tungsten (Im3̄m), dilute Y impurity | ML-r²SCAN | heat of solution from its element 2.49 eV
hexagonal close-packed sodium, dilute Si impurity | ML-r²SCAN | heat of solution from its element 0.30 eV
bcc vanadium, dilute Sr impurity | ML-r²SCAN | heat of solution from its element 4.61 eV
antimony (R3̄m), dilute W impurity | ML-r²SCAN+rVV10 | heat of solution from its element 3.23 eV
Sn (I41/amd), dilute V solute | ML-r²SCAN | heat of solution from its element 0.86 eV
Mo (Im-3m), dilute Mn solute | ML-r²SCAN | heat of solution from its element 0.24 eV
fcc palladium, dilute Pt impurity | ML-r²SCAN | heat of solution from its element -0.10 eV
calcium (P6₃/mmc), dilute Sc impurity | ML-r²SCAN | heat of solution from its element 0.70 eV
fcc cobalt, dilute Al impurity | ML-r²SCAN | heat of solution from its element -0.96 eV
fcc platinum, dilute Cu impurity | ML-r²SCAN | heat of solution from its element -0.45 eV
hafnium (P6₃/mmc), dilute Al impurity | ML-r²SCAN | heat of solution from its element -0.63 eV
tantalum (Im3̄m), dilute Hf impurity | ML-r²SCAN | heat of solution from its element 0.50 eV
manganese (Im3̄m), dilute Ge impurity | ML-r²SCAN | heat of solution from its element -0.51 eV
silver (Fm3̄m), dilute W impurity | ML-r²SCAN | heat of solution from its element 3.40 eV
fcc copper, dilute Mg impurity | ML-r²SCAN | heat of solution from its element 0.07 eV
zirconium (P6₃/mmc), dilute Cr impurity | ML-r²SCAN | heat of solution from its element 0.77 eV